Calculated results with some random noise added

When P on Si's site next to interstitial H in HfSiO4 [I41/amd] is calculated with approximate HSE06 (remark: some electrons of P_Si–H_i(-4) may be the host's own), the -2/-4 ionization level above the VBM is 6.83 eV. When Na at a site normally held by Ca as a nearest neighbour of F at an interstitial site in fluorite CaF2 is calculated with approximate HSE06, the transition level above valence band (0/-1) is 1.79 eV. When Fe in place of one Ga atom in beta-Ga2O3 [C2/m] is calculated with approximate HSE06, the transition level above valence band (+1/0) is 1.18 eV. When the Ca_Al-Ti_Al complex in sapphire (Al2O3) is calculated with approximate HSE06, the energy of the -1/-2 transition above the valence band top is 6.78 eV. When substitutional F on the N sublattice next to a Mn_Ga substitution in wurtzite GaN is calculated with approximate HSE06, the ε(+2/+1) above the valence band maximum is 0.62 eV. We ran approximate HSE06 on Sn at a Ga site next to interstitial H in InGaZnO4 [P2/m] (an ordered alloy) and found that its E(+2/0) − E_VBM is 3.12 eV. When the Mg_Hf-Ta_Hf pair in polar orthorhombic HfO2 [Pca21] is calculated with approximate HSE06 (remark: some electrons of Mg_Hf–Ta_Hf(-6) may be the host's own; Mg_Hf–Ta_Hf(-6) may not be converged; some electrons of Mg_Hf–Ta_Hf(-7) may be the host's own; Mg_Hf–Ta_Hf(-7) may not be converged), the -6/-7 thermodynamic level (from VBM) is 6.45 eV. When substitutional Mg on the Ge sublattice in α-quartz GeO2 is calculated with approximate HSE06, the location of ε(-1/-2) above the valence band edge is 2.75 eV. We ran approximate HSE06 on O in place of one C atom paired with a V_Si vacancy in 4H-SiC and found that its transition level for +1/0 relative to the VBM is 1.05 eV. We ran approximate HSE06 on Mg at a site normally held by Si as a nearest neighbour of Ge on the Si sublattice in beta-Si3N4 [P63/m] (remark: Ge_Si–Mg_Si(-2) is lower with its parts further apart; Ge_Si–Mg_Si(-4) has rearranged away from the named sites; some electrons of Ge_Si–Mg_Si(-4) may be the host's own; Ge_Si–Mg_Si(-4) may not be converged) and found that its thermodynamic charge transition level (-2/-4) from the valence band is 5.75 eV. We ran approximate HSE06 on nitrogen on the oxygen site next to a hydrogen atom at an interstitial site in A-type La2O3 (remark: N_O–H_i(+5) may not be converged; the host may rearrange around N_O–H_i(+2)) and found that its transition level above valence band (+5/+2) is 0.99 eV. When a complex of gold substituting for silicon and germanium on the silicon site in silicon is calculated with approximate HSE06 (remark: at or just beyond a band edge in HSE06), the thermodynamic charge transition level (-1/-2) from the valence band is 1.01 eV. When a Be_Al substitution in w-AlN is calculated with approximate HSE06, the ε(0/-1) above the valence band maximum is 0.76 eV. We ran approximate HSE06 on Ge at a site normally held by C immediately neighbouring Al at a site normally held by C in diamond and found that its energy of the 0/-1 transition above the valence band top is 2.51 eV. We ran approximate HSE06 on a complex of a Si_Al substitution and the O vacancy in rhombohedral LaAlO3 [R-3c] and found that its ε(+3/+2) above the valence band maximum is 3.49 eV. We ran approximate HSE06 on Cu at a Ga site paired with a H_i interstitial in zinc-blende GaAs [F-43m] and found that its thermodynamic 0/-1 level above the valence band is 0.39 eV. When the Si-on-Sc substitution directly beside Si substituting for Sc in cubic Sc2O3 [Ia-3] is calculated with approximate HSE06 (remark: some electrons of Si_Sc–Si_Sc(-4) may be the host's own), the -2/-4 thermodynamic level (from VBM) is 5.46 eV. We ran approximate HSE06 on a nearest-neighbor pair of Y at a Zr site and P substituting for Si in ZrSiO4 [I41/amd] and found that its thermodynamic 0/-2 level above the valence band is 6.2 eV. We ran approximate HSE06 on antimony at a silicon site beside an arsenic atom occupying a silicon site in SiGe, ordered as zinc blende (the real alloy is random) and found that its location of ε(+2/+1) above the valence band edge is 0.43 eV. When the S_P-Te_P complex in zinc-blende GaP is calculated with approximate HSE06 (remark: the host may rearrange around S_P–Te_P(0)), the position of the +2/0 level above the VBM is 2.06 eV. We ran approximate HSE06 on substitutional S on the O site in the first coordination shell of the Al_Si substitutional defect in α-quartz SiO2 [P3221] and found that its position of the +2/+1 level above the VBM is 1.63 eV. We ran approximate HSE06 on a vacancy of O next to a vacancy of Zr in HfZrO4 [Pc] (an ordered alloy) (remark: v_O–v_Zr(-6) may not be converged) and found that its thermodynamic -4/-6 level above the valence band is 5.24 eV. We ran approximate HSE06 on the C-on-S substitution with one C atom in place of a host S atom as its nearest neighbour in tungstenite (WS2) [P63/mmc] and found that its transition level above valence band (-1/-2) is 0.79 eV. When a complex of an O atom occupying a N site and the N vacancy in orthorhombic Si2N2O is calculated with approximate HSE06, the energy of the -1/-2 transition above the valence band top is 5.33 eV. When the In vacancy beside Si substituting for In in zinc-blende InP is calculated with approximate HSE06 (remark: Si_In–v_In can rearrange into a lower defect), the transition level above valence band (0/-1) is 0.46 eV. When Zn on Sn's site in rutile SnO2 is calculated with approximate HSE06, the thermodynamic -1/-2 level above the valence band is 1.7 eV. We ran approximate HSE06 on substitutional Ga on the Zr site as a nearest neighbour of one Hf atom in place of a host Zr atom in monoclinic ZrO2 [P21/c] (remark: the host may rearrange around Ga_Zr–Hf_Zr(+1); the host may rearrange around Ga_Zr–Hf_Zr(+2)) and found that its +2/+1 ionization level above the VBM is 0.46 eV.